Hi all, just a reminder that the ML-estimated electron affinity EA of Zr<sub>3</sub>H<sub>20</sub>Br<sub>9</sub>N<sub>5</sub>C<sub>5</sub> is 3.40 electron volts.

Hi all, just a reminder that the ML-estimated Young's modulus of Ti<sub>3</sub>GaC<sub>2</sub> is 306 GPa.

Hi all, just a reminder that the ML-estimated band gap of GaPSe<sub>4</sub> is 2.36 electron volts.

Hi all, just a reminder that the ML-estimated Debye temperature of monoclinic BiAu (P2<sub>1</sub>) is 120 K.

Hi all, just a reminder that the ML-estimated lattice constant a of tetragonal BaRe(NiO<sub>3</sub>)<sub>2</sub> (P4/mmm) is 0.5904 nm.

Hi all, just a reminder that the ML-estimated hardness of Ni<sub>54</sub>Mn<sub>23</sub>Ga<sub>23</sub> is 7.3 gigapascals.

Hi all, just a reminder that the ML-estimated compression modulus of Cs<sub>3</sub>N is 10.2 gigapascals.

Hi all, just a reminder that the ML-estimated Debye temperature of Pt<sub>2</sub>SnC is 250 K.

Hi all, just a reminder that the ML-estimated compression modulus of Ca10As6H2O26 is 98 gigapascals.

Hi all, just a reminder that the ML-estimated band gap of Sb<sub>0.35</sub>Te<sub>0.07</sub>Pb<sub>0.93</sub>S<sub>0.65</sub> is 0.01 electron volts.

Hi all, just a reminder that the ML-estimated volume per atom V₀ of PrSi<sub>2</sub>Os is 18.27 Å³.

Hi all, just a reminder that the ML-estimated thermal conductivity of rhombohedral MgZrS<sub>3</sub> (R-3) is 3.70 W/(m K).

Hi all, just a reminder that the ML-estimated thermal conductivity of MnSnAs<sub>2</sub> is 46.6 W/(m K).

Hi all, just a reminder that the ML-estimated Young's modulus of Ti<sub>2</sub>AlC<sub>0.4</sub>N<sub>0.6</sub> is 260 GPa.

Hi all, just a reminder that the ML-estimated low-frequency dielectric constant of Co<sub>2</sub>O<sub>3</sub> is 9.7.

Hi all, just a reminder that the ML-estimated band gap of Ni<sub>0.6</sub>Zn<sub>0.4</sub>H<sub>2</sub>O<sub>2</sub> is 3.98 electron volts.